# Properties predicted by machine learning for possibly hypothetical materials

compound; space group; case; theory; remark; result
Bi2 Dy1 I1 O4; #123; Te-for-I substitution (Te_I); ML-hybrid DFT (HSE06); "further charges may be stable; 4f levels left out"; acceptor ionization energy (-1/0) 1.10 eV
Na1 Sc1 Te2; #166; -; ML-hybrid DFT (HSE06); -; predicted electronic band gap 1.38 eV
wolfram (W); #223; single rhodium impurity atom; ML-DFT (r2SCAN); -; enthalpy of dissolution of the solute from its elemental form -0.01 eV
C6H5I3KNO5Ru; P-1; -; ML-r2SCAN+rVV10; -; hole effective mass mh* 6.9 m_e
Ag1 Ga12 Mg3; #123; -; ML-DFT (r2SCAN); -; formation enthalpy 0.02 eV per atom
hexagonal BN(0001) with a hexagonal GaN(0001)B overlayer; -; -; ML-r2SCAN+rVV10; this method failed a lab check; work of interfacial separation 0.53 J m⁻²
PuBr3-type DyCl3(001) with an orthorhombic Sb2S3(100) overlayer; -; -; ML-r2SCAN+rVV10; this method failed a lab check; work of interfacial separation 0.17 J m⁻²
Hf8 S8 Se7 Te1; #187; neutral vacancy on the S sublattice (V_S), S-rich; ML-r2SCAN+rVV10; -; defect formation energy 3.93 eV